Approximate values from a learned model for real and hypothetical materials (not simulated directly)

Calculations on the (001) facet of Ag$_2$CdGeTe$_4$ (I$\bar{4}$2m) (from the bulk band edges) with ML-r2SCAN+rVV10 yield a VBM depth below vacuum of 4.81 eV.

With ML-HSE, we obtain for the (101) facet of Mg$_3$Ga$_3$Sb$_5$ (P$\bar{1}$) (from the bulk band edges) a VBM depth below vacuum of 4.50 eV.

With ML-r²SCAN, we obtain for the (111) surface of C11H12N4O (C2/c) (from the bulk band edges) a VBM depth below vacuum of 5.54 eV.

With ML-r²SCAN, we obtain for the (20$\bar{1}$) facet of SbB$_{15}$Se$_{16}$ (Cm) (from the bulk band edges) a VBM depth below vacuum of 4.96 eV.

Calculations on the (001) facet of C$_{12}$H$_6$Br$_2$Cu$_2$HfN$_8$ (C2/c) (from the bulk band edges) with ML-HSE yield a VBM depth below vacuum of 5.79 eV.

With ML-r²SCAN, we obtain for the (11-1) surface of HfCr2O8 (C2/c) (from the bulk band edges) a VBM depth below vacuum of 8.84 eV.

Calculations on the (001) surface of BaHg(CN2)2 (Pbca) (from the bulk band edges) with ML-HSE yield a VBM depth below vacuum of 6.07 eV.

Calculations on the (001) surface of Pb2HgCrO6 (P-1) (from the bulk band edges) with ML-r2SCAN+rVV10 yield a VBM depth below vacuum of 6.46 eV.

With ML-HSE, we obtain for the (001) facet of Na2Tm2US6 (sodium thulium uranium sulfide) (C2/m, #12) (from the bulk band edges) (remark: 4f levels left out) a VBM depth below vacuum of 3.91 eV.

With ML-HSE, we obtain for the (100) facet of Si$_6$Hg (P1) (from the bulk band edges) a VBM depth below vacuum of 5.04 eV.

Calculations on the (100) surface of Rb2BeTe2 (Ibam) (from the bulk band edges) with ML-HSE yield a VBM depth below vacuum of 3.60 eV.

Calculations on the (311) facet of double perovskite Ba$_2$CaWO$_6$ (Fm$\bar{3}$m) (from the bulk band edges) with ML-r²SCAN yield a VBM depth below vacuum of 4.96 eV.

With ML-HSE, we obtain for the (11$\bar{2}$) facet of Rb$_6$Sc$_3$B$_3$MoO$_{15}$ (C2/c) (from the bulk band edges) a VBM depth below vacuum of 5.40 eV.

With ML-r²SCAN, we obtain for the (010) facet of Dy$_2$Pd(SO$_4$)$_2$(TeO$_3$)$_2$ (P$\bar{1}$) (from the bulk band edges) (remark: 4f levels left out) a VBM depth below vacuum of 6.72 eV.

Calculations on the (01$\bar{1}$2) facet of V$_2$O$_3$ (R$\bar{3}$) (from the bulk band edges) with ML-r²SCAN yield a VBM depth below vacuum of 4.32 eV.

Calculations on the (101) surface of TbSF (P4/nmm) (from the bulk band edges) with ML-r²SCAN (remark: 4f levels left out) yield a VBM depth below vacuum of 6.50 eV.